AgCu2Mg [#10] / ML-r2SCAN / ε_2 at 633 nm 4.1
LaHgBi2 [P4/nmm] / ML-r2SCAN+rVV10 / ε_2 at 633 nm 27.1
SnSc2La [#194] / ML-r2SCAN / ε_2 at 633 nm 17.6
Sr2Cu12Ag5 [R-3m] / ML-r2SCAN / ε_2 at 633 nm 8.2